# Learned estimates of DFT results (not first-principles results)

tetragonal Sn2Co4GeP3 (P4mm, #99) by ML-r2SCAN meta-GGA => largest atom-resolved magnetic moment 0.51 μ_B